| formula | symmetry | case | method | electron work function [eV] |
|---|---|---|---|---|
| Sc6O | P-31m | (11-21) surface | ML-DFT (PBEsol) | 3.43 |
| La₄NaS₃(111) surface | P2/c | - | ML-r2SCAN+rVV10 | 2.48 |
| Cr₃O(202̄1) surface | P6/mmm | - | ML-DFT (r2SCAN) | 3.97 |
| La₃Pt₂Ga₄(311̄) surface | C2/m | - | ML-DFT (r2SCAN) | 3.34 |
| Hf₂NiSe₃(001) surface | P4̄m2 | - | ML-DFT (r2SCAN) | 4.69 |
| MnAs | F-43m | (331) surface | ML-DFT (r2SCAN) | 5.05 |
| NbTaSiN(101̄0) surface | P6₃mc | - | ML-DFT (r2SCAN) | 3.85 |
| TcIr₂(101̄0) surface | P3̄m1 | - | ML-DFT (r2SCAN) | 4.99 |
| AgPdAl₂(331) surface | Fm3̄m | - | ML-DFT (r2SCAN) | 4.52 |
| ZrMoGe | P4/nmm | (001) surface | ML-DFT (r2SCAN) | 3.12 |
| ThC₂(100) surface | I4/mmm | - | ML-DFT (r2SCAN) | 2.55 |
| Zr4Ti4Cr7In7Ge2 | P-3m1 | (01-11) surface | ML-DFT (r2SCAN) | 3.95 |
| Rb3Sc8Se12 | P2/m | (012) surface | ML-r2SCAN+rVV10 | 3.12 |
| BaAu₂Cd₅(111) surface | Pmm2 | - | ML-DFT (r2SCAN) | 3.42 |
| NiCo3 | P63/mmc | (10-12) surface | ML-DFT (r2SCAN) | 4.55 |
| Sc₆CSb₂(110) surface | Fm3̄m | - | ML-DFT (r2SCAN) | 3.17 |
| WMoAl2 | P4mm | (103) surface | ML-DFT (r2SCAN) | 4.53 |
| Nb₂Ta₂C₃(311̄) surface | C2/m | - | ML-DFT (r2SCAN) | 3.74 |
| NiPd₁₂Cu₃(101) surface | P4/mmm | - | ML-DFT (r2SCAN) | 4.86 |
| Ti2PTe2 | P63/mmc | (0001) surface | ML-r2SCAN+rVV10 | 4.99 |
| Zr4AlC2S | P-6m2 | (10-10) surface | ML-DFT (r2SCAN) | 3.52 |
| CaCuSn(011) surface | Pnma | - | ML-DFT (r2SCAN) | 2.90 |
| Rb2AgCrSe4 | Fddd | (133) surface | ML-DFT (r2SCAN) | 4.41 |
| La₂GeN(100) surface | P2 | - | ML-DFT (r2SCAN) | 2.24 |
| Zn6Si6Ni3Ir2Ru | P4/mmm | (111) surface | ML-DFT (r2SCAN) | 4.65 |
| Y3GaC | Pm-3m | (210) surface | ML-r2SCAN+rVV10 | 3.00 |
| YTe2S | Cmcm | (001) surface | ML-r2SCAN+rVV10 | 5.02 |
| TiCu₃Zn(011) surface | Pnma | - | ML-DFT (r2SCAN) | 4.42 |
| SrMg₂NbSi(201) surface | P4/nmm | - | ML-DFT (r2SCAN) | 3.21 |
| Ba₂IrN(110) surface | P4/mmm | - | ML-DFT (r2SCAN) | 2.23 |
| Nb4SnB2As | P-6m2 | (10-11) surface | ML-DFT (r2SCAN) | 4.00 |
| ThWB₄(101) surface | Cmmm | - | ML-DFT (r2SCAN) | 3.71 |